Machine-learning estimates, not calculations

estimated r²SCAN+rVV10 gives W(100) (Im-3m) on tetragonal FeNi(001) a work of separation of 5.15 J/m². estimated r²SCAN+rVV10 gives hexagonal TaS2(0001) on cubic V(111) a work of separation of 3.27 J/m². estimated r²SCAN+rVV10 gives Fm-3m ScSe(100) on P6/mmm LaZn5(10-10) a work of separation of 1.2 J/m². estimated r²SCAN+rVV10 gives Fm-3m SrO(100) on R-3c LaAlO3(10-14) a work of separation of 0.92 J/m².